Estimates, from a fitted model

# ML-estimated shear modulus [GPa]; ML-estimated mean atomic volume [Å³]; ML-estimated thermal conductivity [W/(m K)]; ML-estimated Young's modulus [GPa]
Lu₂Ag₃F₉ 22.8 13.76 1.21 60
GdNiH₃WO₇ 42.4 10.30 1.76 110
Ta₀.₉₃Mo₀.₀₇ 73 17.91 35.9 196
Mg2Si0.44Sn0.55Bi0.009O0.001 39.0 23.8 3.75 88
ZrSb₃ 41.0 25.0 11.0 106
Zr₀.₅Ti₀.₅C₀.₉₇ 175 11.86 34.9 421
Mn₃B 119 9.98 10.1 292
BaZr₂Cl₂O₆ 27.0 17.53 2.11 70
Y₀.₈Pm₀.₂ 21.7 33.0 10.1 55
Sr₀.₂Ba₀.₈F₂ 26.9 18.88 3.14 69
Co₀.₈₁Ni₀.₁₉Sb₃ 58 22.9 5.1 140
K₀.₅Na₀.₅Br 9.4 31.3 1.95 23.4
Mn2.3085Ni0.1215Fe0.47Ca0.12Al1.98Si3O12 96 9.82 4.28 235
N₆O 4.18 13.60 2.32 10.8
Pm3̄m I₀.₅Pt₃.₅ 46.8 16.37 18.6 128
NbC₀.₈₉₄₆N₀.₀₉₉₄ 190 11.11 34.0 459
OsCoNi 120 11.99 40.5 320
Al₂V₄Pb₃ 54 18.07 3.35 134